Machine-learning estimates, not calculations

| crystal | symmetry | case | method | remark | result |
|---|---|---|---|---|---|
| ceria (CeO2) | Fm-3m | Zr on Ce's site next to interstitial Cr | estimated HSE06 hybrid DFT | shallow levels aren't counted | transition level above valence band (+2/+1) 2.57 eV |
| anatase (TiO2) | - | defect pair of a Lu-on-Ti substitution and a Mg-on-Ti substitution | estimated HSE06 hybrid DFT | shallow levels aren't counted | transition level above valence band (0/-1) 1.08 eV |
| gallium phosphide (GaP) | - | defect pair of a C-on-P substitution and a P vacancy defect | surrogate HSE06 hybrid DFT | shallow levels aren't counted | transition level above valence band (+2/0) 0.45 eV |
| 4H-SiC | P63mc | vacancy of Si next to interstitial Cl | estimated HSE06 hybrid DFT | shallow levels aren't counted | transition level above valence band (-1/-2) 2.72 eV |
| Si | - | defect pair of a Se substitutional and a Ta substitutional | ML-HSE06 hybrid DFT | shallow levels aren't counted | transition level above valence band (+1/0) 0.92 eV |
| θ-Al2O3 | C2/m | defect pair of a Si-on-Al substitution and a Sr-on-Al substitution | ML-estimated HSE06 hybrid DFT | shallow levels aren't counted | transition level above valence band (0/-2) 6.48 eV |
| α-quartz GeO2 | - | defect pair of an Ag-on-Ge substitution and a P-on-Ge substitution | estimated HSE06 hybrid DFT | shallow levels aren't counted | transition level above valence band (+1/0) 1.12 eV |
| aluminum arsenide (AlAs) | - | defect pair of a Zr-on-Al substitution and Mn in an interstitial position | ML-predicted HSE06 hybrid DFT | shallow levels aren't counted | transition level above valence band (+2/+1) 1 eV |
| cubic diamond (C) | - | defect pair of an As substitutional and a Nb substitutional | surrogate HSE06 hybrid DFT | shallow levels aren't counted | transition level above valence band (+1/0) 2.57 eV |
| magnesium oxide (MgO) | - | defect pair of a Li-on-Mg substitution and a Se-on-O substitution | ML-predicted HSE06 hybrid DFT | shallow levels aren't counted | transition level above valence band (0/-1) 1.87 eV |
| monoclinic ordered Hf0.5Zr0.5O2 | Pc | defect pair of a C-on-O substitution and a Cu-on-Zr substitution, an ordered alloy | ML-HSE06 hybrid DFT | shallow levels aren't counted | transition level above valence band (0/-1) 3.71 eV |
| diamond-cubic Ge | Fd-3m | S on Ge's site next to interstitial Ni | ML-predicted HSE06 hybrid DFT | shallow levels aren't counted | transition level above valence band (+2/+1) 0.13 eV |
| tetragonal SrTiO3 | I4/mcm | Al on Ti's site next to Ca on Sr's site | ML-HSE06 hybrid DFT | shallow levels aren't counted | transition level above valence band (+1/-1) 0.42 eV |
| cubic Y2O3 | - | defect pair of a La-on-Y substitution and a N-on-O substitution | ML-predicted HSE06 hybrid DFT | shallow levels aren't counted | transition level above valence band (+2/0) 1.82 eV |
| monoclinic HfO2 | P21/c | As on O's site next to Si on Hf's site | ML-HSE06 hybrid DFT | shallow levels aren't counted | transition level above valence band (+3/+1) 2.52 eV |
| monoclinic ZrO2 | P21/c | defect pair of Na in an interstitial position and an O self-interstitial | estimated HSE06 hybrid DFT | shallow levels aren't counted | transition level above valence band (+2/+1) 0.72 eV |